{"formula": "ordered Mg0.5Zn0.5SnAs2", "sg": "I-4", "case": "Cu incorporated on the Mg sublattice (Cu_{Mg})", "xc": "ML-r2SCAN+rVV10 with HSE06 band edges", "remark": "further charges may be stable", "trap level E_t − E_v (0/-) [eV]": 0.16}
{"formula": "hexagonal tungsten bronze-type AlF3", "case": "Si incorporated on the Al sublattice (Si_{Al})", "xc": "ML-r2SCAN with HSE06 band edges", "remark": "further charges may be stable", "trap level E_t − E_v (0/-) [eV]": 8.33}
{"formula": "YZnAsO", "sg": "P4/nmm", "case": "vanadium incorporated on the Zn sublattice", "xc": "ML-HSE06 hybrid DFT", "remark": "further charges may be stable", "trap level E_t − E_v (0/-) [eV]": 1.22}
{"formula": "BaPO2I", "sg": "Cmcm", "case": "P on Ba's site", "xc": "ML-r2SCAN with HSE06 band edges", "remark": "further charges may be stable", "trap level E_t − E_v (0/-) [eV]": 2.75}
{"formula": "TlSrPSe4", "sg": "P21/m", "case": "Sr-on-Tl antisite defect (Sr_{Tl})", "xc": "ML-HSE06 hybrid DFT", "remark": "further charges may be stable", "trap level E_t − E_v (0/-) [eV]": 1.79}
{"formula": "takedaite (Ca3(BO3)2)", "case": "Be incorporated on the B sublattice (Be_{B})", "xc": "ML-r2SCAN with HSE06 band edges", "remark": "further charges may be stable", "trap level E_t − E_v (0/-) [eV]": 1.50}
{"formula": "TbBi2O4Br", "sg": "P4/mmm", "case": "Pb incorporated on the Bi sublattice (Pb_{Bi})", "xc": "ML-r2SCAN with HSE06 band edges", "remark": "further charges may be stable; 4f levels left out", "trap level E_t − E_v (0/-) [eV]": 0.61}
{"formula": "Cd4BeSe5", "sg": "I-4", "case": "In incorporated on the Be sublattice (In_{Be})", "xc": "ML-r2SCAN+rVV10 with HSE06 band edges", "remark": "further charges may be stable", "trap level E_t − E_v (0/-) [eV]": 2.16}
{"formula": "CuVO3", "sg": "R-3", "case": "Mo incorporated on the vanadium sublattice (Mo_{V})", "xc": "ML-r2SCAN with HSE06 band edges", "remark": "further charges may be stable", "trap level E_t − E_v (0/-) [eV]": 1.34}
{"formula": "Ba2Ga(OH)7", "sg": "C2/c", "case": "H-on-Ba antisite defect (H_{Ba})", "xc": "ML-DD-RSH-CAM", "remark": "further charges may be stable", "trap level E_t − E_v (0/-) [eV]": 3.47}
{"formula": "SiC", "sg": "P63mc", "case": "Ti incorporated on the Si sublattice (Ti_{Si})", "xc": "ML-DD-RSH-CAM", "remark": "further charges may be stable", "trap level E_t − E_v (0/-) [eV]": 3.18}
{"formula": "Sr2P2TeO9", "sg": "P-1", "case": "K incorporated on the Sr sublattice (K_{Sr})", "xc": "ML-HSE06 hybrid DFT", "remark": "further charges may be stable", "trap level E_t − E_v (0/-) [eV]": 0.72}